Estimated by a model fitted to DFT

formula & theory & remark & work of separation [J/m²] \\
\hline
CsCl-type TiRe(100)/monoclinic CuAl(001) interface & ML-r2SCAN+rVV10 & - & 4.1 \\
orthorhombic Cu3Sn(100)/wurtzite-derived Zn2PN3(100) interface & ML-r2SCAN+rVV10 & this method failed a lab check: work of separation & 1.4 \\
tetragonal PdHg(110)/inverse perovskite Ti3InN(111) interface & ML-r2SCAN+rVV10 & - & 2.9 \\
tetragonal Sm2O2Te(103)/cubic SrF2(110) interface & ML-r2SCAN+rVV10 & - & 0.8 \\
cubic AlP(110)/anti-Ruddlesden-Popper Na4OI2(001) interface & ML-r2SCAN+rVV10 & - & 0.2 \\
Sb(0001) on Zr-ended Zr2SnC(0001) (211 MAX structure) & ML-r2SCAN+rVV10 & this method has passed no lab check, and failed one on pairs that react & 2.8 \\
rhombohedral MnTiO3(10-14)/orthorhombic K2S3(100) interface & ML-r2SCAN+rVV10 & - & 0.7 \\
orthorhombic Fe3C(010)/trigonal CaI2(0001) interface & ML-r2SCAN+rVV10 & this method failed a lab check: work of separation & 0.1 \\